| compound | symmetry | case | functional | remark | result |
|---|---|---|---|---|---|
| NdZn (110)/AlF3 (01-12) interface | - | - | ML-r²SCAN+rVV10 | this method failed a lab check | interface separation energy 0.9 J/m2 |
| ZnSb2 | P4_12_12 | (0 0 1) face | ML-DFT (r2SCAN) | - | VBM depth below vacuum 4.8 eV |